crystal, functional, remark, unrelaxed work of separation [J m⁻²]
crystalline Mo₃AlC₄ on a-Al₂O₃, ML-DFT (r2SCAN), a learned potential made the glass, 1.52
Mg₃Co on a-ZrO₂, ML-DFT (r2SCAN), a learned potential made the glass, 1.85
"Ru₃Ir on a-ZrO₂, with 7 interfacial O atoms per nm²", ML-DFT (r2SCAN), a learned potential made the glass, 2.00
crystalline PtZn on amorphous HfO2 with 7 O/nm² between them, ML-DFT (r2SCAN), a learned potential made the glass, 3.37
crystalline VWN2 on amorphous HfO2, ML-DFT (r2SCAN), a learned potential made the glass, 2.26
Cr3Al on amorphous ZrO2, ML-DFT (r2SCAN), a learned potential made the glass, 2.52
AuTi on amorphous SiO2, ML-DFT (r2SCAN), a learned potential made the glass, 1.14
Co₃Nb on a-Al₂O₃, ML-DFT (r2SCAN), a learned potential made the glass, 2.09
crystalline Nb₃VN₄ on a-HfO₂, ML-DFT (r2SCAN), a learned potential made the glass, 2.02
crystalline Zr₃Zn on a-ZrO₂, ML-DFT (r2SCAN), a learned potential made the glass, 4.10
Al₃Sb on a-SiO₂, ML-DFT (r2SCAN), a learned potential made the glass, 0.51
crystalline W3MoN4 on amorphous Al2O3 with 7 O/nm² between them, ML-DFT (r2SCAN), a learned potential made the glass, 3.07
"Ta₃Co on a-ZrO₂, with 4.5 interfacial O atoms per nm²", ML-DFT (r2SCAN), a learned potential made the glass, 3.57
MnZr on a-HfSiO₄, ML-DFT (r2SCAN), a learned potential made the glass, 2.37
Al₃Lu on a-ZrO₂, ML-DFT (r2SCAN), a learned potential made the glass, 2.43
Hf₃Au on a-HfO₂, ML-DFT (r2SCAN), a learned potential made the glass, 3.59
crystalline Re on amorphous HfO2 with 7 O/nm² between them, ML-DFT (r2SCAN), a learned potential made the glass, 1.85
Nb3Co on amorphous ZrO2, ML-DFT (r2SCAN), a learned potential made the glass, 3.30
Co₃Ti on a-Al₂O₃, ML-DFT (r2SCAN), a learned potential made the glass, 2.36
crystalline NbRh on a-Al₂O₃, ML-DFT (r2SCAN), a learned potential made the glass, 2.99
OsCr on amorphous Al2O3, ML-DFT (r2SCAN), a learned potential made the glass, 2.29
OsTc on a-Al₂O₃, ML-DFT (r2SCAN), a learned potential made the glass, 2.01
largely disordered RhTi on a-ZrO₂, ML-DFT (r2SCAN), a learned potential made the glass, 4.27
largely disordered MgRu on a-ZrO₂, ML-DFT (r2SCAN), a learned potential made the glass, 3.68
Ag₃Si on a-HfSiO₄, ML-DFT (r2SCAN), a learned potential made the glass, 0.44
crystalline Ta₃TiN₄ on a-ZrO₂, ML-DFT (r2SCAN), a learned potential made the glass, 1.92
"crystalline Ti₃HfN₄ on a-Al₂O₃, with 4.5 interfacial O atoms per nm²", ML-DFT (r2SCAN), a learned potential made the glass, 4.09
AlIr on amorphous SiO2, ML-DFT (r2SCAN), a learned potential made the glass, 1.03
Tl₃Co on a-HfO₂, ML-DFT (r2SCAN), a learned potential made the glass, 0.35
crystalline MoNb on amorphous Al2O3, ML-DFT (r2SCAN), a learned potential made the glass, 2.50
Zn3Cd on amorphous ZrO2 with 4.5 O/nm² between them, ML-DFT (r2SCAN), a learned potential made the glass, 3.01
Al₃Co on a-ZrO₂, ML-DFT (r2SCAN), a learned potential made the glass, 1.88